Please note that all values here are machine-learned estimates of the indicated method's results, not actual calculations or measurements. Some random noise has been added.

Method: surrogate r2SCAN; property: segregation energy (minimum dopant energy over interface sites minus its energy within the semiconductor); structure: a single Cl interstitial sitting between the Zr2Si film and the Si(111) surface (remark: an idealized interface); value: -2.5 eV.
Turning to In(101) bonded to C-ended W2C(110) (ζ-Fe2N structure) with an amount of S equivalent to 0.44 ML in between (remark: not checked against measurements), the surrogate r2SCAN relaxed work of separation amounts to 1.0 J/m2.
For reference, the surrogate r2SCAN dopant segregation energy (positive if the dopant prefers the semiconductor interior to every interface site) for interstitial Sc sitting between the Ni3Ge film and the Si(111) surface (remark: an idealized interface) is about -2.1 eV.
The entry for a substitutional Sb atom at the interface of Si(001) with an overlayer of amorphous Hf2La2O7 (remark: an idealized interface; a learned potential made the glass) records the surrogate r2SCAN dopant segregation energy as about -0.1 eV.
Q: What is the surrogate r2SCAN interfacial work of separation (both surfaces relaxed, impurity retained by the one that binds it more strongly) for TiN(001) bonded to NiSi2(110) (fluorite structure) with F at a dose of 2.4e14 cm^-2 in between (remark: not checked against measurements)? A: 0.2 J/m².
The interface segregation energy (lowest-energy interface site minus semiconductor bulk site) that surrogate r2SCAN assigns to the Ru interstitial at the junction of LaSi and Ge(001) (remark: an idealized interface) is -2.5 eV.
Evaluating the pair dissociation energy (energy needed to split the neutral pair into isolated neutral defects) for the 1NN complex of a single C interstitial with a vacancy on the S sublattice in WS2 (P63/mmc) with surrogate HSE06 gives about 2.8 eV.
In this work, the separation energy per unit area (after relaxation, impurity kept on the side that minimizes the energy) for the W(110)/NbN(110) (rock salt structure) junction incorporating 6.1e14 atoms/cm² of C (remark: this method has passed no lab check, and failed one on pairs that react) at the surrogate r2SCAN+rVV10 level is 3.98 J/m2.
Based on surrogate HSE06, the pairing energy (isolated neutral defects minus neutral pair, positive if bound) for Co at an interstitial site paired with one O atom in an interstitial position at nearest-neighbour distance in germanium is estimated at 0.64 eV.
